* hexagonal Zr(0001)/β-NaN₃(011̄2) interface: ML-r2SCAN+rVV10 with HSE06 band edges (remark: this method failed a lab check) electron injection barrier 1.72 eV
* fcc Ag(100)/tetragonal CdSnP₂(100) interface: ML-r2SCAN+rVV10 with HSE06 band edges (remark: this method failed a lab check) electron injection barrier 0.49 eV
* rutile IrO₂(101)/half-Heusler NbFeSb(110) interface: ML-r2SCAN+rVV10 with HSE06 band edges (remark: this method failed a lab check) electron injection barrier 0.70 eV
* Pm-3m YMg(110) on P42/mnm GeO2(100): ML-r2SCAN+rVV10 with HSE06 band edges (remark: this method failed a lab check) electron injection barrier -0.28 eV
* Pm-3n V3Sn(100) on P-4m2 InGaP2(001) [zincblende (100)]: ML-r2SCAN+rVV10 with HSE06 band edges (remark: this method failed a lab check) electron injection barrier 0.98 eV
* cubic Ir(111)/cubic BaSnO₃(100) interface: ML-r2SCAN+rVV10 with HSE06 band edges (remark: this method failed a lab check) electron injection barrier 0.17 eV
* perovskite Ti₃AlC(111)/trigonal MgO₂H₂(0001) interface: ML-r2SCAN+rVV10 with HSE06 band edges (remark: this method failed a lab check) electron injection barrier 3.05 eV
* Fm-3m Pb(110) on F-43m ErNiSb(110): ML-r2SCAN+rVV10 with HSE06 band edges (remark: this method failed a lab check; 4f levels left out) electron injection barrier 0.27 eV